# Output of a DFT surrogate for materials that may not exist

| compound | space group | system | theory | remark | result |
|---|---|---|---|---|---|
| In3GaSe5 | P-1 | (110) surface | ML-r2SCAN+D4 | - | E_vac − E_VBM 5.5 eV |
| La₁₆.₄Ge₁₄.₆Ba₁₂.₃Al₂.₃O₂₄.₅N₃₀ glass | - | - | ML-r²SCAN | a learned potential made the glass | total dielectric constant (electronic + ionic) 19 |
| MgIn3GaFe3Ni5 | Pmm2 | - | ML-r²SCAN | - | ΔEf -0.1 eV/atom |
| Hg2ZnTe3 | Imm2 | (031) surface | ML-r2SCAN+rVV10 | - | E_vac − E_VBM 5.2 eV |
| LaDyZr2Te4 | I4/mcm | - | ML-r2SCAN+D4 | 4f levels left out | estimated energy band gap 0.0 eV |
| Cd(0001) on MoO2(100) (tugarinovite structure) | - | - | ML-r2SCAN+rVV10 | this method failed a lab check | work of interfacial separation per unit area 0.8 J m⁻² |
| Sr₆TiO₈(110) slab | Fm3̄m | from the bulk band edges | ML-r²SCAN | - | E_vac − E_VBM 3.4 eV |
| interface between La₃Cr and a-HfO₂ | - | - | ML-r²SCAN | a learned potential made the glass | work of separation W_sep without relaxation 3.1 J m⁻² |
| Ca2CoCu3As4 | P-4m2 | - | ML-r²SCAN | - | plasma energy ħω_p 3.8 eV |
| trigonal hafnium disulfide (0001)/4H silicon carbide (101̄0) interface | - | - | ML-r2SCAN+rVV10 | this method failed a lab check | interface separation energy 0.7 J m⁻² |
| H₂ZrN₂ | P3̄m1 | - | ML-HSE06 | - | optical dielectric constant 4.8 |
| Pmmn CuTe(001) on F-43m AlSb(110) | - | - | ML-r2SCAN+rVV10 with HSE06 band edges | this method failed a lab check | electron barrier height 1.1 eV |